AuTi on amorphous ZrO2 | ML-r²SCAN (remark: a learned potential made the glass) | unrelaxed Wad 3.03 J m⁻²
amorphous silica covered by Pt₃Fe | ML-r²SCAN (remark: a learned potential made the glass) | unrelaxed Wad 0.55 J m⁻²
crystalline HfV on amorphous HfO2 | ML-r²SCAN (remark: a learned potential made the glass) | unrelaxed Wad 4.03 J m⁻²
crystalline Al3Ta on amorphous Al2O3 | ML-r²SCAN (remark: a learned potential made the glass) | unrelaxed Wad 1.81 J m⁻²
ScY on amorphous SiO2 | ML-r²SCAN (remark: a learned potential made the glass) | unrelaxed Wad 3.86 J m⁻²
amorphous alumina covered by crystalline HfWN₂, with 7 interfacial O atoms per nm² | ML-r²SCAN (remark: a learned potential made the glass) | unrelaxed Wad 3.92 J m⁻²
amorphous hafnium oxide covered by trinickel silicide | ML-r²SCAN (remark: a learned potential made the glass) | unrelaxed Wad 1.73 J m⁻²
amorphous silica covered by Cr₃Hf | ML-r²SCAN (remark: a learned potential made the glass) | unrelaxed Wad 2.38 J m⁻²
crystalline Pt3V on amorphous ZrO2 | ML-r²SCAN (remark: a learned potential made the glass) | unrelaxed Wad 2.61 J m⁻²
amorphous hafnium oxide covered by crystalline Ti₃AlN₄, with 2 interfacial O atoms per nm² | ML-r²SCAN (remark: a learned potential made the glass) | unrelaxed Wad 3.75 J m⁻²
amorphous hafnium silicate covered by Ir₃Cu | ML-r²SCAN (remark: a learned potential made the glass) | unrelaxed Wad 0.98 J m⁻²
amorphous alumina covered by crystalline WAlC₂ | ML-r²SCAN (remark: a learned potential made the glass) | unrelaxed Wad 1.53 J m⁻²
amorphous alumina covered by cadmium antimonide | ML-r²SCAN (remark: a learned potential made the glass) | unrelaxed Wad 0.52 J m⁻²
crystalline La3Be on amorphous ZrO2 | ML-r²SCAN (remark: a learned potential made the glass) | unrelaxed Wad 3.96 J m⁻²
amorphous zirconia covered by IrSb | ML-r²SCAN (remark: a learned potential made the glass) | unrelaxed Wad 0.15 J m⁻²
crystalline IrNb on amorphous ZrO2 with 2 O/nm² between them | ML-r²SCAN (remark: a learned potential made the glass) | unrelaxed Wad 4.20 J m⁻²
HfLu on amorphous Al2O3 | ML-r²SCAN (remark: a learned potential made the glass) | unrelaxed Wad 4.00 J m⁻²
amorphous hafnium oxide covered by VNb | ML-r²SCAN (remark: a learned potential made the glass) | unrelaxed Wad 3.34 J m⁻²
amorphous hafnium silicate covered by PbPt, with 2 interfacial O atoms per nm² | ML-r²SCAN (remark: a learned potential made the glass) | unrelaxed Wad 0.90 J m⁻²
largely disordered Ca3Sc on amorphous HfO2 | ML-r²SCAN (remark: a learned potential made the glass) | unrelaxed Wad 3.51 J m⁻²
amorphous zirconia covered by crystalline TcW, with 7 interfacial O atoms per nm² | ML-r²SCAN (remark: a learned potential made the glass) | unrelaxed Wad 2.75 J m⁻²
amorphous hafnium oxide covered by technetium, with 4.5 interfacial O atoms per nm² | ML-r²SCAN (remark: a learned potential made the glass) | unrelaxed Wad 2.71 J m⁻²
amorphous hafnium oxide covered by crystalline scandium monocarbide, with 4.5 interfacial O atoms per nm² | ML-r²SCAN (remark: a learned potential made the glass) | unrelaxed Wad 3.97 J m⁻²
amorphous zirconia covered by Sr₃Pd | ML-r²SCAN (remark: a learned potential made the glass) | unrelaxed Wad 2.66 J m⁻²
amorphous hafnium silicate covered by Pt₃Sb | ML-r²SCAN (remark: a learned potential made the glass) | unrelaxed Wad 0.29 J m⁻²
amorphous zirconia covered by Mo₃Co | ML-r²SCAN (remark: a learned potential made the glass) | unrelaxed Wad 2.92 J m⁻²
amorphous hafnium oxide covered by PbHf | ML-r²SCAN (remark: a learned potential made the glass) | unrelaxed Wad 1.53 J m⁻²
largely disordered FeW on amorphous Al2O3 | ML-r²SCAN (remark: a learned potential made the glass) | unrelaxed Wad 2.83 J m⁻²
amorphous hafnium oxide covered by BiTa, with 2 interfacial O atoms per nm² | ML-r²SCAN (remark: a learned potential made the glass) | unrelaxed Wad 1.28 J m⁻²
amorphous alumina covered by WZn, with 4.5 interfacial O atoms per nm² | ML-r²SCAN (remark: a learned potential made the glass) | unrelaxed Wad 2.23 J m⁻²
amorphous silica covered by Lu₃Ti | ML-r²SCAN (remark: a learned potential made the glass) | unrelaxed Wad 3.62 J m⁻²
IrY on amorphous SiO2 | ML-r²SCAN (remark: a learned potential made the glass) | unrelaxed Wad 1.94 J m⁻²